Surrogate-model predictions

The V_O-N_i pair in monoclinic HfO2 (P21/c) was studied in ML-estimated HSE06 (remark: shallow levels aren't counted), where its +4/+3 thermodynamic level (from VBM) equals 1.29 eV.